These calculated values have been blurred a little, so none is exact

approximate HSE run on monoclinic HfO2 [P21/c], F on O's site next to Ti on Hf's site finished: binding energy of the complex (positive means attraction) for (F(O)-Ti(Hf))′ from F(O)• + Ti(Hf)′′ = 0.71 eV
approximate r²SCAN run on zinc-blende ZnS, Zn-vacancy-assisted migration of Zn-site Na, -3 charge state (remark: The guest and the vacancy have formal charges of one sign, so they may repel, and be kept together only by the definition; In r2SCAN a form with the empty site further from the guest, or the host further rearranged, lies up to 0.3 eV below the lowest compact form; The r2SCAN search in 216 sites also met a path whose top is at only about 0.9 eV) finished: migration barrier for 3D percolation = 1.15 eV
approximate r²SCAN run on β-gallium sesquioxide, interstitial Ar diffusion, neutral finished: barrier to migration in the [0 1 0] direction = 0.32 eV
approximate HSE run on diamond (carbon), defect pair of a substitutional O atom and a substitutional O atom (OC–OC) finished: (2-/-) defect level above the top of the valence band = 4.76 eV
approximate HSE run on alpha-quartz silicon(IV) oxide, defect pair of F at an interstitial site and C on the Si site (F(i)–C(Si)) (remark: C_Si–F_i(0) can rearrange into a lower defect; C_Si–F_i can rearrange into a lower defect; F_i can rearrange into a lower defect) finished: binding energy of the complex (positive means attraction) for (C(Si)-F(i))× from C(Si)× + F(i)× = 0.92 eV
approximate HSE run on ZB indium monophosphide, defect pair of a missing In atom and Si on the In site (VIn–SiIn) (remark: Si_In–v_In can rearrange into a lower defect; v_In can rearrange into a lower defect) finished: binding energy of the complex (positive means attraction) for (Si(In)-v(In))′ from Si(In)• + v(In)′′ = 0.93 eV
approximate HSE run on α-quartz germanium(IV) oxide, defect pair of Y on the Ge site and F on the O site (YGe–FO) (remark: the host may rearrange around F_O–Y_Ge(+2); Y_Ge can rearrange into a lower defect; the host may rearrange around Y_Ge(+2); a lower state of Y_Ge(+2) may be missing) finished: binding energy of the complex (positive means attraction) for Fermi level at the host's own trapped hole's level = 0.37 eV
approximate HSE run on B4 zinc monoxide, defect pair of a missing O atom and Al on the Zn site (VO–AlZn) finished: binding energy of the complex (positive means attraction) for n-type limit, EF = Ec = -1.17 eV